Properties predicted by machine learning for materials that may not exist:

Zn4GeTe6S14 in R-3, temperature: 300
functional: ML-r2SCAN+rVV10
mean lattice thermal conductivity with one isotope of each element at 300 K by the Boltzmann equation in r2SCAN: 0.74 W/(m K)

SrSc2Se4 in Pnma
functional: ML-r2SCAN meta-GGA
mean lattice thermal conductivity with one isotope of each element at 300 K by the Boltzmann equation in r2SCAN: 2.63 W/(m K)

Zn2Ga2S5 in P-3m1
functional: ML-r2SCAN+rVV10
mean lattice thermal conductivity with one isotope of each element at 300 K by the Boltzmann equation in r2SCAN: 5.9 W/(m K)

NaLi5BeTe4 in C2/c, evaluated at temperature T = 300 K
functional: ML-r2SCAN+rVV10
isotopically pure lattice thermal conductivity: 1.20 W/(m K)

Mg2SnGeAs4 in I-4
functional: ML-r2SCAN+rVV10
mean lattice thermal conductivity with one isotope of each element at 300 K by the Boltzmann equation in r2SCAN: 13.3 W/(m K)

Ca3ReO6 in R-3, at 300 K
functional: ML-r2SCAN meta-GGA
isotopically pure lattice thermal conductivity: 5.5 W/(m K)

Ge2N3H in Cmc2_1, evaluated at temperature T = 300 K
functional: ML-r2SCAN meta-GGA
isotopically pure lattice thermal conductivity: 37 W/(m K)

KHoMo2S4O4 in C2/m, temperature: 300
functional: ML-r2SCAN meta-GGA
mean lattice thermal conductivity with one isotope of each element at 300 K by the Boltzmann equation in r2SCAN: 1.48 W/(m K)

BiSc3Te6 in P2/m
functional: ML-r2SCAN meta-GGA
mean lattice thermal conductivity with one isotope of each element at 300 K by the Boltzmann equation in r2SCAN: 1.61 W/(m K)

ThZnAsN in P4/nmm, at 300 K
functional: ML-r2SCAN meta-GGA
isotopically pure lattice thermal conductivity: 8.0 W/(m K)

RaLi6Y4Se10 in I4/mmm, at 300 K
functional: ML-r2SCAN meta-GGA
isotopically pure lattice thermal conductivity: 2.14 W/(m K)

aluminum arsenate in Cmcm, evaluated at temperature T = 300 K
functional: ML-r2SCAN meta-GGA
isotopically pure lattice thermal conductivity: 19.0 W/(m K)